These notes report only estimates from a machine-learned model of what the named methods would give, not calculations or measurements. Some random noise has been added.

If surrogate DFT-r2SCAN is used for Be (hcp) on Ge(111) with one Ga atom in place of a host Ge atom at the interface (remark: an idealized interface), the resulting dopant segregation energy (positive if the dopant prefers the semiconductor interior to every interface site) is 0.3 eV.
Question: For a single Sc interstitial placed at the Ni3Ge (Cu3Au type)-on-Si(100) interface (remark: an idealized interface), what is the bulk-to-interface segregation energy in surrogate DFT-r2SCAN? Answer: -0.83 eV.
For Y5Ge3 (Mn5Si3 type) on Ge(111) with Bi at a site normally held by Ge at the interface (remark: an idealized interface), surrogate DFT-r2SCAN gives the segregation energy as -1.38 eV.
Question: For interstitial Mo at the buried interface of BaGe (relaxed from COD 2311050)-covered Si(100) (remark: an idealized interface), what is the segregation energy per atom (most stable interface position minus a position inside the semiconductor) in surrogate DFT-r2SCAN? Answer: about -0.53 eV.
